Machine-learning estimates, not calculations

tetragonal Zr5Te4(110)/cubic Co2MnSi(110) junction
functional: surrogate r2SCAN+rVV10
W_sep: 1.86 J/m²

Pt3Sn(111) coating on NbB(010)
functional: surrogate r2SCAN+rVV10
remark: this method has passed no lab check, and failed one on pairs that react
W_sep: 4.24 J/m²

cubic BaZrO3(100)/tetragonal Cu2CdGeSe4(001) junction
functional: surrogate r2SCAN+rVV10
W_sep: 0.85 J/m²

fcc Au(110)/B2 TiTc(110) junction
functional: surrogate r2SCAN+rVV10
W_sep: 3.33 J/m²